# Neural-network predictions for possibly hypothetical materials

[ML-DFT-r2SCAN] Cu5TaSe6 (No. 12): heat of formation = -0.38 eV per atom